Surrogate-model predictions

Within surrogate HSE06 hybrid DFT, Crᵢ–Ti_Hf in HfO₂ in Pca2₁ is found to have a complex binding energy (positive = bound) for (Ti_Hf-Crᵢ)⁴⁺ formed from Ti_Hf⁰ + Crᵢ⁴⁺ of 0.78 eV.

Within ML-estimated HSE06 hybrid DFT, Pt_Si–O_Si in 4H-SiC is found to have a complex binding energy (positive = bound) for (O_Si-Pt_Si)⁺ formed from O_Si⁺ + Pt_Si⁰ of 1.01 eV.

Within ML-HSE06 hybrid DFT, Naᵢ–As_Zn in ZnO is found to have a complex binding energy (positive = bound) for Fermi energy at the conduction band edge of -0.25 eV.

Within ML-predicted HSE06 hybrid DFT, Hf_Ga–B_Ga in GaN is found to have a complex binding energy (positive = bound) for (B_Ga-Hf_Ga)⁺ formed from B_Ga⁰ + Hf_Ga⁺ of 0.16 eV.